ML estimates for known or invented materials (not first-principles results).

crystal & symmetry & case & method & C$_{v}$-weighted anharmonic phonon linewidth as % of frequency \\
\hline
gamma-Cu$_{3}$SbS$_{3}$ & - & T/K = 300 & ML-DFT (r2SCAN) & 5.79 \\
YFeTeO$_{6}$ & P$\bar{3}$1c & T/K = 300 & ML-r²SCAN+U & 1.27 \\
Cs$_{6}$LiHfCu$_{3}$Te$_{7}$ & P$\bar{4}$3m & T/K = 300 & ML-r²SCAN+rVV10 & 4.96 \\
ordered YAgTe$_{0.5}$S$_{1.5}$ & Cm & T/K = 300 & ML-DFT (r2SCAN) & 5.09 \\
FeIn$_{2}$Ga$_{2}$O$_{6}$N & P6$_{3}$mc & T/K = 300 & ML-r²SCAN+U & 1.33 \\
Ba$_{4}$SbAsO & I4mm & T/K = 300 & ML-r²SCAN+rVV10 & 5.59 \\
calcium magnesium iron sulfide Ca$_{3}$Mg$_{21}$Fe$_{8}$S$_{32}$ & P2$_{1}$/m & T/K = 300 & ML-DFT (r2SCAN) & 3.27 \\
Y$_{3}$ONS$_{2}$ & C2/m & T/K = 300 & ML-DFT (r2SCAN) & 1.18 \\
HfNH & R$\bar{3}$m & T/K = 300 & ML-r²SCAN+rVV10 & 1.26 \\
LaPr$_{2}$B$_{3}$O$_{9}$ & P2$_{1}$/c & T/K = 300 & ML-DFT (r2SCAN) & 2.70 \\
Ba$_{2}$SiTe$_{2}$Se$_{2}$ & P2$_{1}$/m & T/K = 300 & ML-r²SCAN+rVV10 & 2.26 \\
gold gallium fluoride AuGaF$_{8}$ & P6$_{2}$ & T/K = 300 & ML-r²SCAN+rVV10 & 3.22 \\
Ba3ZrMnFe6Se13 & P-1 & at 300 K & ML-r²SCAN+rVV10 & 3.79 \\
BeCd$_{13}$Hg$_{11}$Se$_{12}$S$_{13}$ & I$\bar{4}$2m & T/K = 300 & ML-DFT (r2SCAN) & 6.28 \\
GdPdO2 & R-3m & at 300 K & ML-DFT (r2SCAN) & 1.69 \\
Sr6CdZr(BO3)6 & R-3 & at 300 K & ML-DFT (r2SCAN) & 3.83 \\
Ca$_{4}$As$_{2}$S & I$\bar{4}$2d & T/K = 300 & ML-r²SCAN+rVV10 & 2.19 \\
Sr$_{2}$TeF$_{2}$ & I4/mmm & T/K = 300 & ML-r²SCAN+rVV10 & 2.06 \\
C9H10N2S2 & F-43m & at 300 K & ML-DFT (r2SCAN) & 4.74 \\
MnGe(BO$_{3}$)$_{2}$ & R$\bar{3}$ & T/K = 300 & ML-r²SCAN+U & 1.09 \\
Ag$_{2}$BeGeS$_{4}$ & Pmn2$_{1}$ & T/K = 300 & ML-DFT (r2SCAN) & 3.82 \\
lithium hafnium nitride LiHf$_{2}$N$_{3}$ & C2/m & T/K = 300 & ML-DFT (r2SCAN) & 3.72 \\
K2ZnV2O7 & P42/mnm & at 300 K & ML-DFT (r2SCAN) & 6.76 \\
YbHBr & P4/nmm & T/K = 300 & ML-DFT (r2SCAN) & 2.66 \\